# Neural-network predictions for known or invented materials

[ML-DFT (r2SCAN)] Y2InSn (space group I41/amd): formation energy with spin-orbit coupling = -0.73 eV/atom
[ML-DFT (r2SCAN)] Y2ZrIr12 (space group P4/mmm): resistivity times mean free path = 9.4 ×10⁻¹⁶ Ω m²